Output of a DFT surrogate for known or invented materials (not calculations)

ML-HSE06 hybrid DFT gives a Cr substitutional on Zn (Cr_Zn) in Zn2GaO2N [Cmc2_1] (remark: further charges may be stable) a (0/+) thermodynamic transition level above the valence band edge of 2.25 eV.
ML-HSE06 hybrid DFT gives a Se-on-Ga antisite (Se_Ga) in AgGaSe2 [I-42d] (remark: further charges may be stable) a (0/+) thermodynamic transition level above the valence band edge of 0.48 eV.
ML-r²SCAN with HSE06 band edges predicts that V on Al's site in Al4SnO7 [Pmn21] (remark: further charges may be stable) has a (0/+) thermodynamic transition level above the valence band edge of 1.93 eV.
ML-HSE06 hybrid DFT predicts that a native Al interstitial (Al_i) in Al4C3 [R-3m] (remark: further charges may be stable) has a (0/+) thermodynamic transition level above the valence band edge of 2.19 eV.
ML-r²SCAN+rVV10 with HSE06 band edges predicts that a Sr substitutional on Na (Sr_Na) in NaTmTe2 [R-3m] (remark: further charges may be stable; 4f levels left out) has a (0/+) thermodynamic transition level above the valence band edge of 1.78 eV.
ML-HSE06 hybrid DFT gives a Ge-on-Ga antisite (Ge_Ga) in Ga2GeS [I-42d] (remark: further charges may be stable) a (0/+) thermodynamic transition level above the valence band edge of 1.39 eV.
ML-r²SCAN with HSE06 band edges gives a P-on-Al antisite (P_Al) in ordered Ga0.25Al0.75P [P-43m] (remark: further charges may be stable) a (0/+) thermodynamic transition level above the valence band edge of 1.56 eV.
ML-r²SCAN with HSE06 band edges gives a Zr substitutional on Sc (Zr_Sc) in Sc2(CN2)3 [R-3c] (remark: further charges may be stable) a (0/+) thermodynamic transition level above the valence band edge of 3.71 eV.
ML-HSE06 hybrid DFT predicts that a Se substitutional on F (Se_F) in Zn3ReSnPd3F18 [P3m1] (remark: further charges may be stable) has a (0/+) thermodynamic transition level above the valence band edge of 0.66 eV.
ML-DD-RSH-CAM gives Li on Zn's site in Zn2MgWO6 [P21/c] (remark: further charges may be stable) a (0/+) thermodynamic transition level above the valence band edge of 1.46 eV.
ML-r²SCAN with HSE06 band edges predicts that a Zr substitutional on Y (Zr_Y) in SrYF5 [C2/c] (remark: further charges may be stable) has a (0/+) thermodynamic transition level above the valence band edge of 7.53 eV.
ML-r²SCAN with HSE06 band edges predicts that O on F's site in SrClF [P4/nmm] (remark: further charges may be stable) has a (0/+) thermodynamic transition level above the valence band edge of 1.79 eV.
ML-HSE06 hybrid DFT predicts that a Gd substitutional on Pb (Gd_Pb) in Pb2ZrTiO6 [R3m] (remark: further charges may be stable; 4f levels left out) has a (0/+) thermodynamic transition level above the valence band edge of 3.32 eV.
ML-HSE06 hybrid DFT gives a P substitutional on Ge (P_Ge) in ordered Ge0.5Si0.5 [F-43m] (remark: further charges may be stable) a (0/+) thermodynamic transition level above the valence band edge of 1.09 eV.
ML-r²SCAN+rVV10 with HSE06 band edges gives I on Se's site in Mg2TeSe [I-42d] (remark: further charges may be stable) a (0/+) thermodynamic transition level above the valence band edge of 3.19 eV.
ML-DD-RSH-CAM predicts that a Cl substitutional on O (Cl_O) in Ba7Zr(BO3)6 [R-3] (remark: further charges may be stable) has a (0/+) thermodynamic transition level above the valence band edge of 5.74 eV.